Approximate values from a learned model for real and hypothetical materials (not first-principles results):

Zr6OMo (space group R-3)
functional: ML-r2SCAN
minimum plasma energy ħω_p: 2.40 eV

Th5Ti6Co2Te2Se4 (space group P-62m)
functional: ML-r2SCAN
minimum plasma energy ħω_p: 1.22 eV

Sc2GeN (space group R-3m)
functional: ML-r2SCAN
minimum plasma energy ħω_p: 2.32 eV

Sr4La2Ni3Te6S10 (space group Pmm2)
functional: ML-r2SCAN
minimum plasma energy ħω_p: 0.10 eV

Ti9Mn10Nb6V5 (space group R3m)
functional: ML-r2SCAN
minimum plasma energy ħω_p: 1.64 eV

La2ErSiAu7 (space group Cmm2)
functional: ML-r2SCAN
minimum plasma energy ħω_p: 2.69 eV

Mg2RuSn2 (space group C2/m)
functional: ML-r2SCAN
minimum plasma energy ħω_p: 2.87 eV

Nb3PdCu (space group I4mm)
functional: ML-r2SCAN
minimum plasma energy ħω_p: 3.19 eV

Zn3Pt4 (space group R-3)
functional: ML-r2SCAN
minimum plasma energy ħω_p: 3.48 eV

Er3Mg3Ga8 (space group Immm)
functional: ML-r2SCAN
minimum plasma energy ħω_p: 3.15 eV

MoPt6Al (space group P4/mmm)
functional: ML-r2SCAN
minimum plasma energy ħω_p: 2.59 eV

Sr4Cu3Ga (space group Pmm2)
functional: ML-r2SCAN
minimum plasma energy ħω_p: 2.06 eV

Ag3AuSn (space group C2/m)
functional: ML-r2SCAN
minimum plasma energy ħω_p: 5.41 eV

LaY9Ge2 (space group P4/mmm)
functional: ML-r2SCAN
minimum plasma energy ħω_p: 1.38 eV

BaSr2Hf3Al6Ga3 (space group P-1)
functional: ML-r2SCAN
minimum plasma energy ħω_p: 1.99 eV

La2CuSc4Ge3 (space group R-3m)
functional: ML-r2SCAN
minimum plasma energy ħω_p: 1.48 eV